README: all listed values are machine-learned estimates of what the stated method would give and should not be cited as calculations or measurements. Some random noise has been added.

Here the segregation energy (dopant energy at the best interface site minus that inside the semiconductor) for substitutional Ga on the Si site at the SiGe(100) face beneath a layer of NbSi2 (CrSi2 type) (remark: an idealized interface) is given by ML-estimated DFT (r2SCAN) as -0.7 eV.
The ML-estimated DFT (r2SCAN) interfacial segregation energy for P on the Ge sublattice at the interface of Ge(111) with an overlayer of In (remark: an idealized interface) is about -1.0 eV.
The predicted best-site segregation energy for C occupying one Si site placed at the La5Si3-on-Si(100) interface (remark: an idealized interface), using ML-estimated DFT (r2SCAN), is -0.9 eV.
The table lists the ML-estimated DFT (r2SCAN) segregation energy for substitutional Mg at the interface of V4As3 on Si(111) (remark: an idealized interface) as -1.8 eV.
Question: For Mn at an interstitial site at the interface of Si(110) with an overlayer of Zn (hcp) (remark: an idealized interface), what is the segregation energy (final minus initial energy as the dopant leaves the semiconductor interior for the best interface site) in ML-estimated DFT (r2SCAN)? Answer: -1.48 eV.
The ML-estimated DFT (r2SCAN) value of the best-site segregation energy (interface minus semiconductor interior) for the Ti interstitial at the plane of contact between ScIr and Si(110) (remark: an idealized interface) is -1.1 eV.
Note on the Pt_i defect at the junction of Yb (fcc) and Si(111) (remark: an idealized interface): segregation energy (negative when the best interface site is more stable than a site inside the semiconductor) with ML-estimated DFT (r2SCAN) is -3.09 eV.
Our ML-estimated DFT (r2SCAN) estimate of the segregation energy per atom (most stable interface position minus a position inside the semiconductor) for Nb at an interstitial site located at the SiGe(110)/Pt3Si boundary (remark: an idealized interface) is -2.6 eV.
The short answer is that the ML-estimated DFT (r2SCAN) interfacial segregation energy (energy at the preferred interface site, taking the semiconductor interior as zero) for B at a site normally held by Si at the Sc/SiGe(100) interface (remark: an idealized interface) is -0.88 eV.
